These calculated values have been blurred a little, so none is exact

zinc-blende GaAs, tin on the gallium site paired with interstitial hydrogen
functional: approximate HSE06
binding energy (positive if they attract) (Sn_Ga(+1) + H_i(-1) → Sn_Ga–H_i(0)): 1.09 eV

monoclinic HfO2 (P21/c), In_Hf-Sr_Hf pair
functional: approximate HSE06
remark: the host may rearrange around In_Hf–Sr_Hf(0); the host may rearrange around Sr_Hf(0)
E_B (neutral): 0.75 eV

α-Al2O3, C substituting for Al in the first coordination shell of Si at a site normally held by Al
functional: approximate HSE06
remark: C_Al–Si_Al(-2) has rearranged away from the named sites; the host may rearrange around C_Al–Si_Al(-2); the host may rearrange around C_Al(-3)
pair binding energy (C_Al(-3) + Si_Al(+1) → C_Al–Si_Al(-2)): 2.08 eV

4H-SiC, V_Si-H_i pair
functional: approximate HSE06
remark: v_Si–H_i can rearrange into a lower defect; v_Si can rearrange into a lower defect
binding energy (positive if they attract) (v_Si(-2) + H_i(-1) → v_Si–H_i(-3)): 3.69 eV

α-quartz SiO2, single Zr atom replacing Si adjacent to a single Al atom replacing Si
functional: approximate HSE06
E_B (neutral): -0.08 eV

wurtzite ZnO (P63mc), nearest-neighbor pair of N replacing an O atom and an Al_Zn substitution
functional: approximate HSE06
binding energy (positive if they attract) (Al_Zn(+1) + N_O(0) → Al_Zn–N_O(+1)): -0.18 eV

wurtzite AlN (P63mc), Be_Al-C_N pair
functional: approximate HSE06
remark: Be_Al–C_N(+4) may not be converged; C_N(+4) may not be converged
binding energy (positive if they attract) (Be_Al(0) + C_N(+4) → Be_Al–C_N(+4)): 3.78 eV

wurtzite GaN, complex of B on the Ga site and interstitial Ga
functional: approximate HSE06
binding energy of the neutral pair: 3.6 eV

monoclinic ZrO2 (P21/c), F at a site normally held by O paired with F on the O sublattice at nearest-neighbour distance
functional: approximate HSE06
neutral-state association energy: 0.2 eV

hexagonal La2O3 (P-3m1), Hf_La substitutional defect paired with Ge substituting for La at nearest-neighbour distance
functional: approximate HSE06
equilibrium binding energy at the host's own trapped hole's level: 0.56 eV

diamond cubic Si, extra, interstitial N atom beside a C atom at an interstitial site
functional: approximate HSE06
binding energy evaluated at the valence band's top: 2.37 eV

hexagonal GeO2, nearest-neighbour configuration of a single P atom replacing Ge and a single Al atom replacing Ge
functional: approximate HSE06
pair binding energy (Al_Ge(-1) + P_Ge(+1) → Al_Ge–P_Ge(0)): 1.14 eV